Output of a DFT surrogate (not calculations):

[ML-r2SCAN] Ni₂Au (space group Immm), (100) slab: work function = 4.8 eV
[ML-r2SCAN+rVV10 with HSE06 band edges] CaTiSiO₅(100)/ZnSiN₂(010) heterostructure: valence offset (film less substrate) = -1.8 eV
[ML-r2SCAN] ZrV2C (space group Cmcm), (041) surface: surface energy = 2.6 J/m2
[ML-r2SCAN] Y₉Ti₄Nb₃N₄ (space group Pm): bulk modulus = 88 GPa
[ML-r2SCAN with HSE06's shift] glassy (Ta₂O₅)₀.₅₆(Al₂O₃)₀.₄₄ (remark: a learned potential made the glass; this method failed a lab check): estimated Tauc gap = 4.9 eV
[ML-r2SCAN+rVV10] 1L-MoSi₂N₄ contacted by TiC(100): unrelaxed work of separation = 0.4 J/m²
[ML-r2SCAN] Zn₂CuO₃ (space group Imm2), (121) slab, from the bulk band edges: ionization energy = 5.5 eV
[ML-r2SCAN with HSE06 band edges] antifluorite Be₂C, Be vacancy defect (VBe) (remark: further charges may be stable): transition level above valence band (0/-1) = 0.0 eV
[ML-HSE06 on a learned potential's paths] cubic Lu₂O₃, Lu hopping between interstitial positions, ion charge: 3, path: the easiest: migration barrier = 1.6 eV
[ML-r2SCAN] FeAu9Ga2 (space group P4/mmm): plasma frequency = 4.8 eV
[ML-r2SCAN+rVV10 with HSE06 band edges] 1L-BiOI contacted by Y(0001) (remark: this method failed a lab check): electron barrier = -0.8 eV
[ML-HSE06+SOC] InGaP (In content 50%)/In₀.₂₅Al₀.₀₆₂₅Ga₀.₆₈₇₅P heterojunction on GaAs(001) (remark: this method failed a lab check): electron barrier from the first layer into the second = 0.1 eV
[ML-HSE06] In₅Sn₂BiTe₂Se₂ (space group P1): estimated band gap = 0.4 eV
[ML-HSE06] Mg4ZrN4 (space group P-1), Nb on Zr's site (remark: further charges may be stable): transition level above valence band (+1/0) = 2.4 eV
[ML-r2SCAN+rVV10] amorphous Li38B33Al29 oxide (remark: a learned potential made the glass): density = 2.4 g/cm³
[ML-r2SCAN with HSE06 band edges] interface between NiSb₂ and GaN(10-10) (remark: this method failed a lab check): electron barrier = 1.1 eV